Estimates, from a fitted model

Columns: ML-estimated static relative permittivity; ML-estimated bulk modulus B [GPa]; ML-estimated formation energy [eV per atom]
Ni3Te0.95S0.05O6 10 180 -1.3
Na2Ir0.6Ru0.4O3 13 90 -1.5
ZrFeGeF10 5.9 39 -3.1
Ba6PrSc3CuO13 21 100 -3.2
LiMg0.92Zn0.08PO4 7.2 100 -2.9
Ba2NiGe2O7 [P-421m, #113] 9 90 -2.4
KCeTeH3O7 9 45 -1.9
Sb4O5F2 13 29 -1.7
Bi0.96Fe0.04SbO4 20 110 -1.5
CaSiS3 10 42 -1.5
CoMo3O8Sr 14 150 -2.2
NaF0.5Cl0.5 5.8 34 -2.5
BaBi2O4 23 26 -1.8
Ba3Eu2TeO9 21 120 -3.0
Zn0.82Al0.401Ho0.0041Si0.775O3 10 150 -2.8
LiHoMoSeO8 10 90 -2.2
LiIr2BiO6 24 150 -1.2
EuWO3 24 170 -2.7
Pr2Si2.5Er0.3O3.5N3.7 [P-421m] 13 140 -2.5
Lu2Re2O7 19 200 -2.7
Mg3Si2CO9 6.9 120 -2.9
CsZnO 11 26 -1.3
Ge0.9956Ho0.0044S2 7.8 21 -0.44
Mg2CoGe2O7 9 140 -2.3